# Properties predicted by machine learning for materials that may not exist

* LiNpSbS4 in Imma, temperature: 300: ML-r²SCAN isotopically pure average lattice thermal conductivity at room temperature (r2SCAN, BTE) 2.38 W m⁻¹ K⁻¹
* GaPSe$_{2}$S$_{2}$ in P2$_{1}$/c: ML-r2SCAN+rVV10 estimated band gap 2.02 eV
* RbMgAlSb2 in C2/m, at 300 K: ML-r2SCAN+rVV10 monoisotopic lattice thermal conductivity 1.89 W m⁻¹ K⁻¹
* crystalline Si in contact with a-Al$_{2}$O$_{3}$, interfacial oxygen 2 nm⁻²: ML-r²SCAN (remark: a learned potential made the glass; this method failed a lab check) Φ$_{m}$,eff 3.96 eV